Please note that all values here are machine-learned estimates of the indicated method's results, not actual calculations or measurements. Some random noise has been added.

The ML-r2SCAN data give the relaxed adhesion energy (work per area to split the interface, minimized over which surface keeps the impurity) for an overlayer of Cu(111) on Al-ended 211 MAX-type Nb2AlC(0001) with 1.1e15 atoms/cm² of O at the buried interface (remark: not checked against measurements) as 0.7 J/m².
The entry for S at a site normally held by Si and an interstitial C atom side by side in SiGe (F-43m) (remark: all defects neutral) records the ML-HSE06 defect-defect binding energy as 1.7 eV.
The ML-HSE06 result for the neutral-pair binding energy of the first-neighbour pair formed by a single Ca atom replacing Ge and Cd occupying one Ge site in SiGe (F-43m) is 0.5 eV.
The short answer is that the ML-HSE06 defect-pair binding energy (all species neutral, positive for attraction) for a single Ni interstitial next to Cl occupying one Sb site in GaSb (F-43m) is 0.87 eV.
Property: pair stabilization energy (energy saved by combining two neutral defects into a neutral complex); system: a complex of S at a site normally held by Ge and substitutional Y on the Si site at nearest-neighbour separation in SiGe, ordered as zinc blende (the real alloy is random); ML-HSE06 value: 3.09 eV.
The short answer is that the ML-HSE06 pair binding energy (neutral charge states, negative if unbound) for an interstitial Co atom and the As-on-P substitution in adjacent positions in the InP (F-43m) lattice is about 0.10 eV.
The short answer is that the ML-r2SCAN bulk-to-interface transfer energy (dopant energy at the best interface site minus that in the semiconductor) for substitutional As in the interfacial region of W2B/Ge(110) (remark: an idealized interface) is about -1.4 eV.
Within ML-r2SCAN, the dopant segregation energy (best interface site relative to the semiconductor interior, negative if the interface is preferred) for Se on a host lattice site placed at the VGe2-on-Si(001) interface (remark: an idealized interface) comes to -2.40 eV.
For NiAl(110) deposited over a sheet density of 3.1e14 Cr atoms per cm² on BeAl2O4(100) (olivine structure) (remark: this method failed a lab check: a work of adhesion's change between two substrates), ML-r2SCAN+rVV10 gives the relaxed separation work (lower of the values for leaving the impurity on the film or on the substrate) as about 2.1 J/m².
For the binding energy for the 1NN complex of a single Pt atom replacing Mo with Bi substituting for S in bulk 2H-MoS2 (remark: all defects neutral), the ML-HSE06 value is 1.40 eV.
If you need the impurity-modified work of separation for Ni(001) on Al2O3(11-20) (corundum structure) with H at 0.17 monolayer coverage where the two meet (remark: not checked against measurements), ML-r2SCAN gives 1.2 J/m².
